Values estimated by a neural network for possibly hypothetical materials.

We ran ML-r²SCAN on the (10-10) facet of molybdenum hemicarbide (Mo<sub>2</sub>C) (space group #194) and found that its WF is 4.47 eV.

When a neutral O vacancy in Ag2InAlO4 (space group P-3m1) (O-rich) is calculated with ML-r²SCAN, the formation energy is 3.48 eV.